These calculated values have been blurred a little, so none is exact

The complex formed by a substitutional Si impurity at the Hf site and a substitutional Y impurity at the Hf site in monoclinic hafnium dioxide (space group P21/c) was studied in approximate HSE06 (remark: the host may rearrange around Si_Hf–Y_Hf(+1)), where its ε(0/+1) − E_v equals 0.07 eV.
The complex formed by a substitutional N impurity at the O site and a substitutional Y impurity at the Hf site in monoclinic ordered Hf0.5Zr0.5O2 (space group Pc) (ordered arrangement of the alloy atoms) was studied in approximate HSE06 (remark: N_O–Y_Hf(+1) is lower with its parts further apart), where its E_b (isolated defects minus complex) for N_O•• + Y_Hf′ → (N_O-Y_Hf)• equals 0.51 eV.
B on Mg's site next to F on O's site in MgO (space group Fm-3m) was studied in approximate HSE06 (remark: B_Mg–F_O can rearrange into a lower defect), where its E_b (isolated defects minus complex) for B_Mg× + F_O• → (B_Mg-F_O)• equals 1.14 eV.
Within approximate HSE06, Sr on Zr's site next to Y on Zr's site in monoclinic ZrO2 (space group P21/c) (remark: the host may rearrange around Sr_Zr–Y_Zr(-1); the host may rearrange around Sr_Zr(0)) is found to have an E_b (isolated defects minus complex) for Sr_Zr× + Y_Zr′ → (Sr_Zr-Y_Zr)′ of 0.64 eV.
Within approximate HSE06, C on N's site next to interstitial H in wurtzite AlN (space group P63mc) (remark: C_N–H_i(+4) may not be converged) is found to have an ε(+1/+4) − E_v of -0.11 eV.
Vacancy-assisted diffusion of substitutional Ta on Ti sites in anatase titania (q = -3) was studied in approximate HSE06 (remark: The r2SCAN search in 96 sites also met a path whose top is at only about 2.3 eV), where its E_mig along [1 0 0] equals 3.01 eV.
Within approximate HSE06, the complex formed by a substitutional Mg impurity at the Ti site and a substitutional Mg impurity at the Ti site in tetragonal strontium titanium oxide (space group I4/mcm) (remark: sensitive to the host's soft mode; the perfect host can distort, which the reference lacks; the host may rearrange around Mg_Ti–Mg_Ti(0); the host may rearrange around Mg_Ti–Mg_Ti(-2)) is found to have an ε(-2/0) − E_v of 0.85 eV.
The complex formed by a substitutional S impurity at the N site and a N-site vacancy in gallium(III) nitride was studied in approximate HSE06, where its E_b (isolated defects minus complex) for S_N• + V_N′ → (S_N-V_N)× equals 1.23 eV.
Within approximate HSE06, the complex formed by a substitutional Mg impurity at the In site and the F interstitial in c-indium sesquioxide (remark: Mg_In–F_i(0) can rearrange into a lower defect; Mg_In–F_i can rearrange into a lower defect; F_i can rearrange into a lower defect) is found to have an E_b (isolated defects minus complex) for neutral pair from neutral constituents of 0.58 eV.
Within approximate HSE06, Ag_i diffusion in gallium(III) antimonide (q = +1) is found to have a migration energy (E_m) for three-dimensional transport of 0.03 eV.
Sn on Ga's site next to Zn on Ga's site in InGaZnO4 (space group P2/m) (an ordered alloy) was studied in approximate HSE06, where its E_b (isolated defects minus complex) for Fermi level at the valence band maximum equals 0.02 eV.
Vacancy-assisted diffusion of substitutional Cu on Zn sites in zincblende zinc(II) sulfide (q = -2, unpaired electrons: 1) was studied in approximate HSE06, where its migration energy (E_m) for three-dimensional transport equals 1.32 eV.
Within approximate HSE06, the complex formed by a substitutional B impurity at the Si site and an O-site vacancy in sinoite (disilicon dinitride oxide) is found to have an ε(0/+1) − E_v of 3.12 eV.
Within approximate HSE06, the complex formed by a substitutional C impurity at the O site and a substitutional F impurity at the O site in α-aluminium oxide (remark: C_O–F_O(-1) has rearranged away from the named sites) is found to have an E_b (isolated defects minus complex) for C_O′′ + F_O• → (C_O-F_O)′ of 1.52 eV.
The complex formed by a substitutional N impurity at the O site and a substitutional Si impurity at the Sc site in bixbyite scandium(III) oxide was studied in approximate HSE06, where its E_b (isolated defects minus complex) for Fermi level in the middle of the gap equals 0.66 eV.
N on Si's site next to interstitial C in diamond cubic Si (space group Fd-3m) was studied in approximate HSE06, where its ε(-1/0) − E_v equals 1 eV.
Within approximate HSE06, the complex formed by a Hf-site vacancy and the H interstitial in zircon-type hafnium orthosilicate (remark: v_Hf–H_i(-5) may not be converged; v_Hf(-4) may not be converged) is found to have an E_b (isolated defects minus complex) for Fermi level at the conduction band minimum of -0.74 eV.
Within approximate HSE06, the complex formed by a substitutional Cl impurity at the O site and a substitutional Li impurity at the Zn site in zinc(II) oxide (remark: Li_Zn probably holds its hole too weakly here) is found to have an E_b (isolated defects minus complex) for Fermi level at the conduction band minimum of 0.93 eV.
Within approximate HSE06, the complex formed by a substitutional Be impurity at the Ga site and a substitutional Be impurity at the Ga site in β-gallia (space group C2/m) is found to have an E_b (isolated defects minus complex) for Be_Ga′ + Be_Ga′ → (Be_Ga-Be_Ga)′′ of -0.45 eV.
The complex formed by a substitutional Al impurity at the Y site and a substitutional Al impurity at the Y site in cubic yttrium(III) oxide (space group Ia-3) was studied in approximate HSE06, where its E_b (isolated defects minus complex) for Al_Y′ + Al_Y× → (Al_Y-Al_Y)′ equals 0.25 eV.
Within approximate HSE06, the complex formed by a substitutional Al impurity at the Si site and the H interstitial in 3C-carborundum is found to have an E_b (isolated defects minus complex) for Fermi level at the conduction band minimum of 0.07 eV.
Sn_i diffusion in zircon-type ZrSiO4 (q = 0) was studied in approximate r²SCAN, where its E_mig along [0 0 1] equals 0.74 eV.
The complex formed by a substitutional P impurity at the Te site and a substitutional P impurity at the Te site in cadmium(II) telluride was studied in approximate HSE06, where its E_b (isolated defects minus complex) for Fermi level in the middle of the gap equals -0.29 eV.
Zr_i diffusion in zinc telluride (q = +2, unpaired electrons: 2) was studied in approximate r²SCAN (remark: The search reached its limit of time before it had tried every likely hop, so a lower path is likelier than usual; If the spin changes on the way, to 0 unpaired electrons, the barrier in r2SCAN could be as low as 1.25 eV), where its migration energy (E_m) for three-dimensional transport equals 2.44 eV.
N on O's site next to a vacancy of O in Cu2O (space group Pn-3m) was studied in approximate HSE06, where its ε(-1/0) − E_v equals 0.36 eV.
Within approximate HSE06, the complex formed by a substitutional C impurity at the N site and a substitutional Mg impurity at the B site in hexagonal boron nitride (remark: C_N–Mg_B(-1) has rearranged away from the named sites; C_N–Mg_B(-2) has rearranged away from the named sites) is found to have an ε(-2/-1) − E_v of 2.55 eV.
Si on In's site next to Si on In's site in zinc-blende InP (space group F-43m) was studied in approximate HSE06, where its E_b (isolated defects minus complex) for neutral pair from neutral constituents equals -0.07 eV.
Vacancy-assisted diffusion of substitutional In on Sn sites in rutile stannic oxide (q = -5) was studied in approximate r²SCAN (remark: r2SCAN's barrier changed by -0.46 eV from the smaller supercell to the larger, so it may not be converged in the cell's size; The guest and the vacancy have formal charges of one sign, so they may repel, and be kept together only by the definition), where its migration energy (E_m) for three-dimensional transport equals 2.26 eV.
The complex formed by a substitutional C impurity at the O site and a substitutional Hf impurity at the Si site in α-quartz silicon dioxide was studied in approximate HSE06 (remark: C_O–Hf_Si(-1) has rearranged away from the named sites), where its E_b (isolated defects minus complex) for C_O′ + Hf_Si× → (C_O-Hf_Si)′ equals 0.58 eV.
Within approximate r²SCAN, F_i diffusion in rhombohedral lithium metatantalate (q = +1) (remark: The r2SCAN search in 80 sites also met a path whose top is at only about 2.2 eV; At the highest saddle the closed shell isn't the lowest electronic state) is found to have a migration energy (E_m) for three-dimensional transport of 2.4 eV.
Within approximate HSE06, the complex formed by substitutional Ge and substitutional Mg in cubic carbon (space group Fd-3m) is found to have an ε(-1/0) − E_v of 4.37 eV.
Within approximate HSE06, a substitutional C impurity at the S site in tungstenite (tungsten disulphide) (space group P63/mmc) is found to have an ε(-1/0) − E_v of 0.07 eV.